Estimates, from a fitted model

# ML-estimated formation enthalpy per atom [eV/atom]
HLaSe2O8 -1.6
SSi2 -0.38
SmGaO3 -3.1
K2Sn(NH2)6 -0.29
Ba2NiGa3 -0.50
SnHg3 -0.02
TiTa2 -0.02
double perovskite calcium orthotellurate -2.7
Co0.4Ni0.6S0.89 -0.51
WK2S4 -1.0
AuBr4Na -0.74
Fm-3m NbSm 0.04
RhLuS3 -1.4
AlTm2 -0.38
LiICl2 -1.1
CsGaO2 -2.1
Sc2Lu6Pm2O15 -3.9
La2O2Si2 -2.4
Mg0.57Fe2.43O4 -1.9
Nb2Ba2O7 -3.2
CrPr2N3 -1.4
YGe2 -0.66
Rh2AlY -0.9
WPbSe3 -0.47
K3AgI4 -1.4
P63/m Ge3P4 -0.08
Ga3K5Cl14 -1.8
Li2SO3 -2.0
Rh3Lu -0.56
ReCd2Sc4NaSe12 -1.2
Cr3As -0.25
Ag3LaF6 -2.4